Surrogate-model predictions

{"formula": "4H-SiC", "sg": "P6_3mc, No. 186", "case": "Mg(Si)-Sn(Si) associate", "xc": "ML-predicted HSE", "binding energy of the complex (Fermi energy at the conduction band edge, positive = bound) [eV]": -0.09}